Output of a DFT surrogate for known or invented materials (not calculations):

rhombohedral intermetallic InAu2 (R-3m, rhombohedral) by ML-r2SCAN meta-GGA => imaginary relative permittivity (2nk) at 633 nm 16.7
trigonal intermetallic La2Co2Zn15 (P3, trigonal) by ML-r2SCAN meta-GGA => imaginary relative permittivity (2nk) at 633 nm 27.4